formula, theory, remark, interface separation energy [J/m²]
Zr3Te(100) [I-4]/Ni3B(011) [Pnma] junction, ML-r2SCAN+rVV10, this method failed a lab check, 4.25
Bi(01-12) [R-3m]/ScAs(100) [F-43m] junction, ML-r2SCAN+rVV10, this method failed a lab check, 0.72
"PbI2(0001) [P6_3mc] [4H polytype]/Cu(110) [Fm-3m] junction, coincidence cell 4", ML-r2SCAN+rVV10, this method failed a lab check, 0.68
P63/mmc Ti(10-11) on P21/c La2Si2O7(011), ML-r2SCAN+rVV10, this method failed a lab check, 1.56
NiAl(110) [Pm-3m]/V2MoO8(010) [Cmm2] junction, ML-r2SCAN+rVV10, this method failed a lab check, 2.21
CaPtF6(01-12) [R-3]/ThGe(100) [Fm-3m] junction, ML-r2SCAN+rVV10, this method failed a lab check, 2.45
CoB(001) [Pnma]/Se(10-10) [P3_121] junction, ML-r2SCAN+rVV10, this method failed a lab check, 2.22
BeAl2O4(100) [Pnma]/ZrCoBi(110) [F-43m] junction, ML-r2SCAN+rVV10, this method failed a lab check, 1.83